Neural-network predictions for known or invented materials (not calculations)

| Crystal | Symmetry | Functional | Reflectance (dip in reflectance) [%] |
|---|---|---|---|
| vanadium iron silicide (VFe64Si63) | Pm-3m | ML-DFT-r2SCAN | 45.6 |
| intermetallic MgMnRh2 | P4/mmm | ML-DFT-r2SCAN | 47.9 |